Machine-learning estimates for real and hypothetical materials (not simulated directly)

1. Mg4InGa15 (P4/mmm): ML-r2SCAN meta-GGA shear modulus 11.1 GPa
2. cubic IrSbTe (P213, No. 198), (110) face, from the bulk band edges: ML-r2SCAN meta-GGA ionization energy 5.15 eV
3. tetragonal Cu3Ag5 (P4mm, No. 99): ML-r2SCAN meta-GGA estimated band gap 0.00 eV
4. cobalt containing dissolved ruthenium at 450 kelvin: ML-r2SCAN meta-GGA free energy of segregation to grain boundaries -0.23 eV
5. margarosanite (Ca2PbSi3O9), point defect V_{O}: ML-r²SCAN with HSE06 band edges (remark: further charges may be stable) transition level above valence band (0/-1) 5.08 eV
6. amorphous B46Hf33Al21 oxynitride with 36% N: ML-r²SCAN+rVV10 (remark: a learned potential made the glass) Young's modulus 125 GPa
7. CaMoO4 (I41/amd), at 300 K: ML-r2SCAN meta-GGA isotopically pure lattice thermal conductivity 3.3 W/(m K)
8. monoclinic BaCoVI7 (P21/c, No. 14): ML-HSE06 hybrid DFT estimated band gap 2.29 eV
9. Ca-terminated CaZrO3 (010)/Ag (111) interface: ML-r²SCAN+rVV10 with HSE06 band edges electron barrier 2.54 eV
10. Pt2Si (100) on top of ZrMo2O8 (001): ML-r²SCAN+rVV10 with HSE06 band edges (remark: this method failed a lab check) electron barrier 0.51 eV
11. fcc gallium, Al in dilute solid solution: ML-r2SCAN meta-GGA heat of solution from its element 0.20 eV
12. triclinic RhPbF6 (P-1, No. 2): ML-r²SCAN+U (remark: without LO-TO splitting) top optical phonon 545 cm-1